{"formula": "P21/c La2Si2O7(011) on R-3m KHoTe2(10-11)", "xc": "ML-r2SCAN+rVV10 with HSE06 band edges", "remark": "4f levels left out", "valence-band offset (film minus the substrate) [eV]": -2.25}
{"formula": "Pbca HfO2(010) on C2/m As2Te3(100)", "xc": "ML-r2SCAN+rVV10 with HSE06 band edges", "valence-band offset (film minus the substrate) [eV]": -3.12}
{"formula": "Cu2CdGeSe4(001)/CsCl(110) heterojunction", "xc": "ML-r2SCAN+rVV10 with HSE06 band edges", "valence-band offset (film minus the substrate) [eV]": 2.39}
{"formula": "P4/nmm SmSF(001) on Fm-3m PbF2(111)", "xc": "ML-r2SCAN+rVV10 with HSE06 band edges", "remark": "4f levels left out", "valence-band offset (film minus the substrate) [eV]": 1.72}
{"formula": "In2Ge2O7(010)/SnO2(100) heterojunction", "xc": "ML-r2SCAN+rVV10 with HSE06 band edges", "valence-band offset (film minus the substrate) [eV]": 0.45}
{"formula": "Immm CsS(011) on P63/mmc WS2(0001)", "xc": "ML-r2SCAN+rVV10 with HSE06 band edges", "valence-band offset (film minus the substrate) [eV]": 0.83}
{"formula": "Bi2O2Se(101)/SrTe(100) heterojunction", "xc": "ML-r2SCAN+rVV10 with HSE06 band edges", "valence-band offset (film minus the substrate) [eV]": -0.73}
{"formula": "ZrS3(001)/Si2N2O(110) heterojunction", "xc": "ML-r2SCAN+rVV10 with HSE06 band edges", "valence-band offset (film minus the substrate) [eV]": -0.13}
{"formula": "Fm-3m TmN(100) on R-3c Ga2O3(01-12)", "xc": "ML-r2SCAN+rVV10 with HSE06 band edges", "remark": "4f levels left out", "valence-band offset (film minus the substrate) [eV]": 2.85}
{"formula": "BaTe(100)/Bi2Te2Se(0001) heterojunction", "xc": "ML-r2SCAN+rVV10 with HSE06 band edges", "valence-band offset (film minus the substrate) [eV]": 0.53}
{"formula": "MgBr2(0001)/TaVO5(100) heterojunction", "xc": "ML-r2SCAN+rVV10 with HSE06 band edges", "valence-band offset (film minus the substrate) [eV]": 1.42}
{"formula": "LuN(100)/K2PdCl4(001) heterojunction", "xc": "ML-r2SCAN+rVV10 with HSE06 band edges", "valence-band offset (film minus the substrate) [eV]": 2.25}
{"formula": "Xe(100)/CuGaS2(110) heterojunction", "xc": "ML-r2SCAN+rVV10 with HSE06 band edges", "valence-band offset (film minus the substrate) [eV]": -2.24}
{"formula": "SiC2N4(111)/SiB3(010) heterojunction", "xc": "ML-r2SCAN+rVV10 with HSE06 band edges", "valence-band offset (film minus the substrate) [eV]": -1.72}
{"formula": "RbIO3(11-20)/AlN(10-10) heterojunction", "xc": "ML-r2SCAN+rVV10 with HSE06 band edges", "valence-band offset (film minus the substrate) [eV]": -0.75}
{"formula": "LaScO3(100)/TlInSe2(100) heterojunction", "xc": "ML-r2SCAN+rVV10 with HSE06 band edges", "valence-band offset (film minus the substrate) [eV]": -1.93}
{"formula": "GaSe(0001) [P63/mmc]/Cu2HgGeS4(110) heterojunction", "xc": "ML-r2SCAN+rVV10 with HSE06 band edges", "valence-band offset (film minus the substrate) [eV]": 0.34}
{"formula": "P2/c GdTaO4(010) on Fm-3m Xe(110)", "xc": "ML-r2SCAN+rVV10 with HSE06 band edges", "remark": "4f levels left out", "valence-band offset (film minus the substrate) [eV]": -0.24}
{"formula": "P21 HfZrO4(001) [ferroelectric hafnia (100)] on Fm-3m ScN(100)", "xc": "ML-r2SCAN+rVV10 with HSE06 band edges", "valence-band offset (film minus the substrate) [eV]": -2.56}
{"formula": "Fddd Ag2SO4(001) on I-42d CuGaSe2(110)", "xc": "ML-r2SCAN+rVV10 with HSE06 band edges", "valence-band offset (film minus the substrate) [eV]": -1.62}
{"formula": "P-3m1 HfSe2(0001) on Fm-3m MgO(100)", "xc": "ML-r2SCAN+rVV10 with HSE06 band edges", "valence-band offset (film minus the substrate) [eV]": 0.64}
{"formula": "Fd-3m ZnFe2O4(110) on I-42d CuBSe2(101)", "xc": "ML-r2SCAN+rVV10 with HSE06 band edges", "valence-band offset (film minus the substrate) [eV]": -1.56}
{"formula": "InSe(0001) [P-6m2]/LiI(100) heterojunction", "xc": "ML-r2SCAN+rVV10 with HSE06 band edges", "valence-band offset (film minus the substrate) [eV]": 0.59}
{"formula": "Sr4As2O(001)/PrOBr(001) heterojunction", "xc": "ML-r2SCAN+rVV10 with HSE06 band edges", "remark": "4f levels left out", "valence-band offset (film minus the substrate) [eV]": 3.95}
{"formula": "F-43m Li2AgSb(110) on Fm-3m Xe(110)", "xc": "ML-r2SCAN+rVV10 with HSE06 band edges", "valence-band offset (film minus the substrate) [eV]": 5.36}
{"formula": "BaZrO3(100)/BeS(110) heterojunction", "xc": "ML-r2SCAN+rVV10 with HSE06 band edges", "valence-band offset (film minus the substrate) [eV]": -0.37}
{"formula": "CuBr(100)/SiGe(110) heterojunction", "xc": "ML-r2SCAN+rVV10 with HSE06 band edges", "valence-band offset (film minus the substrate) [eV]": -0.66}
{"formula": "SrTiO3(100)/CuGaSe2(103) heterojunction", "xc": "ML-r2SCAN+rVV10 with HSE06 band edges", "valence-band offset (film minus the substrate) [eV]": -1.74}
{"formula": "Bi2O2Te(101)/CuGaS2(110) heterojunction", "xc": "ML-r2SCAN+rVV10 with HSE06 band edges", "valence-band offset (film minus the substrate) [eV]": 0.43}
{"formula": "BeF2(10-11)/RbI(110) heterojunction", "xc": "ML-r2SCAN+rVV10 with HSE06 band edges", "valence-band offset (film minus the substrate) [eV]": -5.44}
{"formula": "Cmcm Ta3N5(001) on Fd-3m C(111)", "xc": "ML-r2SCAN+rVV10 with HSE06 band edges", "valence-band offset (film minus the substrate) [eV]": -0.16}
{"formula": "CoAl2O4(100)/Ba2Bi2O5(100) heterojunction", "xc": "ML-r2SCAN+rVV10 with HSE06 band edges", "valence-band offset (film minus the substrate) [eV]": -0.56}